Estimates, from a fitted model

Properties of F₂
ML-estimated C13: 3.38 gigapascals